Estimates, from a fitted model

Columns: ML-estimated heat of formation [eV/atom]; ML-estimated atomic volume [Å³]
H12Ho2Mo3O15U3 = -1.98, 10.26
ThHgS3 = -1.42, 24.3
Th2TeAs2 = -1.51, 27.7
U6Ni23 = -0.27, 13.43
PuGa2Cl2 = -1.44, 23.0
PuNb3 = -0.05, 19.41
USO5 = -2.40, 14.90
U6F4N2 = -2.12, 16.21
Th5Ge3 = -0.77, 26.9
K4UO5 = -2.53, 18.04
Ac4Yb6O15 = -3.76, 15.06
ThBe2 = -0.09, 17.26
AmAs = -1.46, 25.6
Ga4U = -0.35, 19.24
USb3 = -0.48, 26.3
ThPt2 = -1.21, 20.3